ML-DFT-r2SCAN gives CaNiGe (No. 62) a Young's modulus of 106 GPa.